All values below are estimates from a machine-learned model of what the named method would give, not calculations or measurements. Some random noise has been added.

For the PdGe/Ge(111) interface with Zn occupying one Ge site (remark: an idealized interface), we find the estimated r2SCAN segregation energy per dopant atom to be -1.30 eV.
As for a single Cr interstitial at the interface of Si(001) with an overlayer of amorphous Sc0.9Al0.1O1.5 (remark: an idealized interface; a learned potential made the glass), the interface segregation energy (lowest-energy interface site minus semiconductor bulk site) with estimated r2SCAN comes out at -0.2 eV.
For Ag(111) on IrO2(100) (rutile structure) with 2.8e14 F atoms per square centimetre trapped beneath the film (remark: not checked against measurements), the relaxed separation work expected from estimated r2SCAN is 1.2 J/m².
If estimated HSE06 is used for one Na atom in place of a host Si atom immediately neighbouring an extra O atom between lattice sites in silicon, the resulting neutral binding energy (referenced to the two isolated neutral defects, positive if pairing is favoured) is 2.0 eV.
The predicted binding energy (separated minus paired, all defects neutral) for a complex of Sr on a host lattice site and Cd on a host lattice site at nearest-neighbour separation in Ge, using estimated HSE06, is 1.5 eV.
As for an interstitial Co atom sitting between the Cu (fcc) film and the Si(111) surface (remark: an idealized interface), the segregation energy (final minus initial energy as the dopant leaves the semiconductor interior for the best interface site) with estimated r2SCAN comes out at about -1.46 eV.
Q: What is the estimated r2SCAN+rVV10 relaxed work of separation (impurity left on the energetically preferred surface) for the Rh(111)/β-gallia-type Ga2O3(010) stack with 3.6 B atoms per square nanometre between the layers (remark: this method failed a lab check: a work of adhesion's change between two substrates)? A: 3.0 J/m².
The estimated r2SCAN data give the interfacial work of separation (both surfaces relaxed, impurity retained by the one that binds it more strongly) for the interface between Au(111) and rhombohedral trifluoride-type AlF3(11-20) containing H at 5.8 atoms per nm² (remark: not checked against measurements) as 0.2 J/m2.
The value we adopt for the estimated r2SCAN segregation energy (best interface site versus semiconductor bulk, negative values favour pile-up) of C on the Si sublattice at the interface of Ta (bcc) on Si(110) (remark: an idealized interface) is -1.2 eV.
Estimated r2SCAN+rVV10 | Cu3Au(111) deposited over 1.0e15 atoms/cm² of P on tetragonal zirconia-type ZrO2(101) (remark: this method failed a lab check: a work of adhesion's change between two substrates) | relaxed work of separation (cost per unit area of detaching the film, with the impurity on the more favourable face) | 0.5 J/m2
Checked the estimated HSE06 pair dissociation energy (energy needed to split the neutral pair into isolated neutral defects) for one Co atom in an interstitial position with substitutional Sc on the Hf site as its nearest neighbour in HfO2 (P21/c) and got 4.8 eV.
